Predictions of a model fitted to DFT (not simulated directly).

* 1L MoSe2/Cu(111) interface: ML-r2SCAN+rVV10 with HSE06 band edges (remark: this method failed a lab check) Ec − EF at the interface 0.60 eV
* 1L phosphorene/Cu(111) interface: ML-r2SCAN+rVV10 with HSE06 band edges (remark: this method failed a lab check) Ec − EF at the interface 0.46 eV
* 1L SnSe2/Zn(10-10) interface: ML-r2SCAN+rVV10 with HSE06 band edges (remark: this method failed a lab check) Ec − EF at the interface 0.06 eV
* monolayer ZrNCl on Ti2CCl2: ML-r2SCAN+rVV10 with HSE06 band edges (remark: this method failed a lab check) Ec − EF at the interface 0.27 eV
* 1L SnSe2/Ga(010) interface: ML-r2SCAN+rVV10 with HSE06 band edges (remark: this method failed a lab check) Ec − EF at the interface 0.37 eV
* 1L PbI2/TiS2 interface: ML-r2SCAN+rVV10 with HSE06 band edges (remark: this method failed a lab check) Ec − EF at the interface 1.69 eV
* 1L ZrNCl/As(0001) interface: ML-r2SCAN+rVV10 with HSE06 band edges (remark: this method failed a lab check) Ec − EF at the interface 0.25 eV
* 1L WSSe (Se side down)/Nb2CS2 interface: ML-r2SCAN+rVV10 with HSE06 band edges (remark: this method failed a lab check) Ec − EF at the interface 1.97 eV
* 1L ZrS2/PdTe2 interface: ML-r2SCAN+rVV10 with HSE06 band edges (remark: this method failed a lab check) Ec − EF at the interface 0.30 eV
* 1L GeSe/NiSi2(110) interface: ML-r2SCAN+rVV10 with HSE06 band edges (remark: this method failed a lab check) Ec − EF at the interface 1.09 eV
* 1L WSSe (Se side down)/Pd(110) interface: ML-r2SCAN+rVV10 with HSE06 band edges (remark: this method failed a lab check) Ec − EF at the interface 1.23 eV
* monolayer BiOCl on TiC(100): ML-r2SCAN+rVV10 with HSE06 band edges (remark: this method failed a lab check) Ec − EF at the interface -0.08 eV
* 1L MoS2/Mg(10-10) interface: ML-r2SCAN+rVV10 with HSE06 band edges (remark: this method failed a lab check) Ec − EF at the interface 0.35 eV
* 1L BiOBr/Cu(100) interface: ML-r2SCAN+rVV10 with HSE06 band edges (remark: this method failed a lab check) Ec − EF at the interface -0.51 eV
* 1L SnO/Pt3Sn(111) interface: ML-r2SCAN+rVV10 with HSE06 band edges (remark: this method failed a lab check) Ec − EF at the interface 1.53 eV
* 1L SnSe/Cu(100) interface: ML-r2SCAN+rVV10 with HSE06 band edges (remark: this method failed a lab check) Ec − EF at the interface 0.57 eV
* 1L MoSi2N4/TaN(100) interface: ML-r2SCAN+rVV10 with HSE06 band edges (remark: this method failed a lab check) Ec − EF at the interface -0.15 eV
* 1L PdS2/W(111) interface: ML-r2SCAN+rVV10 with HSE06 band edges (remark: this method failed a lab check) Ec − EF at the interface 1.31 eV
* 1L Bi2Se3/Ag(100) interface: ML-r2SCAN+rVV10 with HSE06 band edges (remark: this method failed a lab check) Ec − EF at the interface -0.89 eV
* 1L ZrNCl/Fe(110) interface: ML-r2SCAN+rVV10 with HSE06 band edges (remark: this method failed a lab check) Ec − EF at the interface 0.07 eV
* 1L WSe2/NbS2 interface: ML-r2SCAN+rVV10 with HSE06 band edges (remark: this method failed a lab check) Ec − EF at the interface 1.92 eV
* 1L ZrSe3/NiTe2 interface: ML-r2SCAN+rVV10 with HSE06 band edges (remark: this method failed a lab check) Ec − EF at the interface 0.41 eV
* monolayer TiS3 on Al(110): ML-r2SCAN+rVV10 with HSE06 band edges (remark: this method failed a lab check) Ec − EF at the interface 0.12 eV
* 1L SnS2/Ti2CCl2 interface: ML-r2SCAN+rVV10 with HSE06 band edges (remark: this method failed a lab check) Ec − EF at the interface 0.25 eV